Neural-network predictions (not simulated directly).

[ML-r²SCAN+rVV10] Cr4IrPd4Se17 in P2/c, no. 13: P(EF) = 24 %